Crystal; Space group; Case; Theory; Remark; Result
Li₉Ta₂VO₁₂; P4/mbm; -; ML-r2SCAN and HSE06; -; static εr 20.9
Ba3Zr2O7; I4/mmm; K on Ba's site; ML-DD-RSH-CAM; further charges may be stable; (1−/0) acceptor level above the valence band 1.69 eV
PtAsSe; P2₁3; -; ML-r2SCAN+rVV10; -; formation energy per atom -0.42 eV atom⁻¹
C₄H₁₂N₆NiS₂; P2₁/c; -; ML-r2SCAN+rVV10; -; bulk elastic modulus 15.4 GPa
amorphous B₂₇.₇Ge₁₀.₂O₆₂; -; -; ML-r2SCAN+rVV10; a learned potential made the glass; Young's modulus 30.6 GPa
Pmmn RuB2(100) on Pa-3 FeS2(100); -; -; ML-r2SCAN+rVV10 with HSE06 band edges; this method failed a lab check; Schottky barrier height for electrons 0.38 eV
Zr₈Sc₃Ni₂Bi₅; P4/nmm; -; ML-r2SCAN+rVV10; -; elastic shear modulus 46.3 GPa
junction between ZnCdSe (43.75% Zn) and GaSb, strained to Zn₀.₃₁₂₅Cd₀.₆₈₇₅Se (001); -; -; ML-HSE06 with spin–orbit coupling; this method failed a lab check; valence band lineup (Zn₀.₄₃₇₅Cd₀.₅₆₂₅Se measured from GaSb) -1.57 eV
(001)-oriented RbSiF₄ surface; P4/nmm; -; ML-r²SCAN; -; IP 4.94 eV
amorphous Nb84Sc11Co5 oxide; -; -; ML-r2SCAN+rVV10; a learned potential made the glass; formation energy -2.91 eV atom⁻¹
P4/nmm CuMnAs (110) on top of P31c Si₃N₄ (101̄0); -; -; ML-r2SCAN+rVV10 with HSE06 band edges; this method failed a lab check; Schottky barrier height for electrons 4.15 eV
film of Pa3̄ PdSb₂ (100) on I4/mmm Sr₂ZrO₄ (110); -; -; ML-r2SCAN+rVV10; this method failed a lab check; work of separation 0.73 J/m2
UPr₄Ga₅; I4/m; neutral Ga vacancy defect (Vac_Ga), Ga-rich chemical potentials; ML-r²SCAN; -; formation energy E_f 1.50 eV
amorphous Al oxynitride with 15% N; -; -; ML-r2SCAN with HSE06's shift; "a learned potential made the glass; this method failed a lab check"; predicted optical band gap (Tauc) 4.91 eV
C2H10Al2Cl2O4; C2/c; -; ML-r2SCAN+rVV10; -; formation energy per atom -1.14 eV atom⁻¹
ZrFe4Al2; R-3m; Zr and Al on each other's sites, charge: 0; ML-r²SCAN; -; energy cost of swapping two nearby atoms 1.08 eV
CaTi₃O₇; Pnma; -; ML-r2SCAN+U; -; elastic shear modulus 35.8 GPa
TiSnO₄; Cm; Mg at the Sn position (Mg_Sn); ML-r2SCAN with HSE06 band edges; further charges may be stable; (1−/0) acceptor level above the valence band 0.64 eV
La₂GeBr₂; P3̄m1; -; ML-r2SCAN+rVV10; -; CBM effective mass 0.38 m_e
Ta; P63/mmc; dilute Ge solute; ML-r²SCAN; -; impurity solution energy relative to its pure element -0.77 eV
amorphous SiAlOxNy (Si:Al = 65:35, O:N = 45:55); -; -; ML-r2SCAN with HSE06's shift; "a learned potential made the glass; this method failed a lab check"; predicted optical band gap (Tauc) 5.05 eV
PdCoO2 on Si(110); -; -; ML-r2SCAN with HSE06 band edges; this method failed a lab check; Schottky barrier height for electrons 0.19 eV
As solute in Ni at 800 K; -; -; ML-r²SCAN; -; ΔG_seg at grain boundaries -0.62 eV
amorphous La₁₆.₉B₁₃.₇Ti₁₂.₈Zr₂.₃O₁₀.₃N₄₃.₉; -; -; ML-r2SCAN+rVV10; a learned potential made the glass; Young's modulus 97 GPa